Rough figures, taken from calculations and perturbed at random

approximate hybrid DFT (HSE06) predicts that P on Si's site next to interstitial C in 4H-SiC [P63mc] has a binding energy Eb for Fermi level at the valence band maximum (> 0 is attractive) of -1.34 eV.

approximate hybrid DFT (HSE06) predicts that P on Te's site next to a vacancy of Te in ZnTe [F-43m] (remark: the host may rearrange around P_Te–v_Te(-1); P_Te–v_Te can rearrange into a lower defect; v_Te can rearrange into a lower defect) has a binding energy Eb for (P_{Te}–V_{Te})^- from P_{Te}^- + V_{Te}^0 (> 0 is attractive) of 0.39 eV.

approximate hybrid DFT (HSE06) predicts that Ge on Si's site next to Ti on Si's site in β-Si3N4 [P63/m] has an acceptor level (−/0) below Ec of 1.39 eV.

approximate hybrid DFT (HSE06) predicts that B on Ge's site next to Sn on Ge's site in zinc-blende SiGe [F-43m] (an ordered alloy) (remark: B_Ge–Sn_Ge(-1) can rearrange into a lower defect; Sn_Ge(0) can rearrange into a lower defect) has a binding energy Eb for neutral pair from neutral constituents (> 0 is attractive) of -0.2 eV.

approximate hybrid DFT (HSE06) gives Ge on Ga's site next to Mg on Ga's site in wurtzite GaN [P63mc] a binding energy Eb for (Ge_{Ga}–Mg_{Ga})^0 from Ge_{Ga}^+ + Mg_{Ga}^- (> 0 is attractive) of 0.52 eV.

approximate DFT (r2SCAN) predicts that arsenic diffusing interstitially in bulk 2H-WSe2 (q = 0, unpaired electrons: 1) has an E_mig within the (0 0 1) plane of 1.15 eV.

approximate hybrid DFT (HSE06) predicts that a hafnium–zirconium defect pair (HfAl–ZrAl) in wurtzite AlN has a binding energy Eb for (Hf_{Al}–Zr_{Al})^- from Hf_{Al}^0 + Zr_{Al}^- (> 0 is attractive) of 1.35 eV.

approximate hybrid DFT (HSE06) predicts that Al on Ga's site next to C on O's site in beta-Ga2O3 [C2/m] (remark: Al_Ga–C_O(+4) has rearranged away from the named sites) has a binding energy Eb for (Al_{Ga}–C_{O})^4+ from Al_{Ga}^0 + C_{O}^4+ (> 0 is attractive) of 0.38 eV.

approximate hybrid DFT (HSE06) predicts that aluminum replacing silicon (AlSi) in HfSiO4 [I41/amd] has a donor level (0/+) below Ec of 6.93 eV.

approximate hybrid DFT (HSE06) gives magnesium replacing hafnium (MgHf) in monoclinic HfO2 [P21/c] (remark: the host may rearrange around Mg_Hf(+1)) a donor level (0/+) above Ev of 0.27 eV.

approximate DFT (r2SCAN) gives palladium diffusing interstitially in rock salt MgO (q = 0) a 3D migration barrier of 0.05 eV.

approximate hybrid DFT (HSE06) gives N on Si's site next to Pt on Si's site in diamond cubic Si [Fd-3m] (remark: N_Si–Pt_Si(-1) has rearranged away from the named sites) a binding energy Eb for Fermi level at the conduction band minimum (> 0 is attractive) of 1.78 eV.

approximate hybrid DFT (HSE06) gives an indium–indium defect pair (InZn–InZn) in B4 ZnO a binding energy Eb for Fermi level at the conduction band minimum (> 0 is attractive) of -0.57 eV.

approximate hybrid DFT (HSE06) predicts that Ti on Al's site next to Y on Al's site in alpha-Al2O3 [R-3c] has a binding energy Eb for (Ti_{Al}–Y_{Al})^0 from Ti_{Al}^0 + Y_{Al}^0 (> 0 is attractive) of 0.13 eV.

approximate DFT (r2SCAN) predicts that tantalum diffusing interstitially in bixbyite Y2O3 (q = +2, unpaired electrons: 3) (remark: If the spin changes on the way, to 1 unpaired electrons, the barrier in r2SCAN could be as low as 2.12 eV; If the spin changes on the way, to 1 unpaired electrons, the barrier in HSE06 could be as low as 2.26 eV) has a 3D migration barrier of 2.21 eV.

approximate hybrid DFT (HSE06) predicts that a phosphorus–hydrogen defect pair (P_{C}–H_{i}) in cubic diamond (C) has a donor level (0/+) above Ev of 1.55 eV.